Surrogate-model predictions

## theta-Al2O3, nitrogen-on-oxygen substitution complexed with an interstitial sodium atom
ML-HSE results
binding energy (positive if they attract) (N_O(+1) + Na_i(+1) → N_O–Na_i(+2)): -0.53 eV

## hexagonal La2O3, I_i diffusion, charge state -1
surrogate HSE results
migration barrier: 0.86 eV

## low quartz (SiO2), beryllium-on-silicon substitution complexed with an interstitial sodium atom
ML-predicted HSE results
binding energy (positive if they attract) (between neutral defects): 7.16 eV

## ZrHfO4 [Pc, monoclinic], germanium-on-hafnium substitution complexed with an interstitial nitrogen atom, an ordered alloy
ML-estimated HSE results
remark: shallow levels aren't counted
transition level below conduction band (-1/-2): 0.85 eV

## AlN, lithium-on-aluminum substitution complexed with a manganese-on-aluminum substitution
ML-estimated HSE results
binding energy (positive if they attract) (Li_Al(0) + Mn_Al(+2) → Li_Al–Mn_Al(+2)): 0.47 eV

## ZrO2 [P21/c], N migration by the interstitial mechanism, monoclinic, charge +1
ML-predicted HSE results
migration barrier: 2.44 eV

## ZnO, sulfur-on-oxygen substitution complexed with an interstitial vanadium atom
ML-HSE results
remark: shallow levels aren't counted
transition level above valence band (+2/+1): 1.91 eV

## GaAs, Ta_i diffusion, charge state +2
ML-predicted r²SCAN results
migration barrier: 1.92 eV

## beta-Si3N4 [P63/m, hexagonal], germanium-on-silicon substitution complexed with a native nitrogen interstitial
estimated HSE results
binding energy (positive if they attract) (between neutral defects): 0.03 eV

## bixbyite In2O3 [Ia-3], Ag on In's site next to Se on O's site
ML-predicted HSE results
binding energy (positive if they attract) (Ag_In(-2) + Se_O(+2) → Ag_In–Se_O(0)): 2.46 eV

## GaN, tantalum-on-gallium substitution complexed with a tantalum-on-gallium substitution
ML-HSE results
binding energy (positive if they attract) (Ta_Ga(+1) + Ta_Ga(+1) → Ta_Ga–Ta_Ga(+2)): 0.36 eV

## ZnGaInO4 [P2/m, monoclinic], scandium-on-indium substitution complexed with an interstitial fluorine atom, an ordered alloy
ML-predicted HSE results
binding energy (positive if they attract) (between neutral defects): 0.33 eV

## sinoite (Si2N2O), carbon-on-oxygen substitution complexed with an antimony-on-silicon substitution
estimated HSE results
binding energy (positive if they attract) (C_O(-2) + Sb_Si(+1) → C_O–Sb_Si(-1)): 3.24 eV

## rhombohedral AlLaO3 [R-3c, rhombohedral], potassium-on-aluminum substitution complexed with a strontium-on-lanthanum substitution
ML-predicted HSE results
binding energy (positive if they attract) (Fermi level at mid-gap): -0.17 eV

## alpha-quartz GeO2 [P3121, trigonal], carbon-on-germanium substitution complexed with an interstitial copper atom
ML-HSE results
binding energy (positive if they attract) (between neutral defects): 1.57 eV

## α-SnO, lanthanum-on-tin substitution complexed with an interstitial hydrogen atom
estimated HSE results
remark: shallow levels aren't counted
transition level below conduction band (+2/0): 0.49 eV